At the ML-r2SCAN+rVV10 shifted to the HSE06 gap level, C14H12Br2O8 (P-1, no. 2) shows an optical absorption edge at 10 μm⁻¹ (direct transitions only) of 3.55 eV.
At the ML-r2SCAN level, Pt2WGe (P4/mmm, no. 123) shows an imaginary part of the interband dielectric function at 1.25 eV of 34.0.
At the ML-HSE06+SOC level, the In0.125Al0.125Ga0.75As/In0.125Al0.3125Ga0.5625As heterojunction, pseudomorphic on InP(001) shows an estimated band gap of In0.125Al0.125Ga0.75As of 0.81 eV.
At the ML-r2SCAN shifted to the HSE06 gap level, K3Ac(BO3)2 (P-3m1) shows a photovoltaic efficiency limit of a 0.5 μm film from direct optical transitions of 0.1 %.
At the ML-r2SCAN+U level, NaAlO2 (C2/m) (at 300 K) shows a four-phonon percentage of the total scattering rate of heat-carrying phonons of 8.9.
At the ML-r2SCAN+rVV10 level, P6_3/mmc Mg(10-10)/Pa-3 PdAs2(100) shows a ΔΦ (Mg relative to PdAs2) of -1.36 eV.
According to ML-r2SCAN, Ba2LaV9Hg (P31m, no. 157) has a R(650 nm) of 56.8 %.
At the ML-r2SCAN+U level, CsNiPF6 (P3) shows an electron effective mass in the ab plane of 20.6 m0.
At the ML-r2SCAN+rVV10 with HSE06 band edges level, Cmc2_1 Si2N2O(100) covered by P6_3/mmc AlTi4N3(0001) (remark: this method failed a lab check) shows a Schottky barrier height for holes of 3.14 eV.
At the ML-r2SCAN level, Sc2SnNbO (P4/mmm) shows a R(450 nm) of 47.8 %.
According to ML-r2SCAN, OCa2Mn2 (Cmmm, no. 65) has an imaginary part of the interband dielectric function at 0.5 eV of 19.7.
At the ML-r2SCAN level, IrPO4 (C2/m, no. 12) shows a maximum local spin magnetic moment μ_spin within a sphere of 0.54 Bohr magnetons.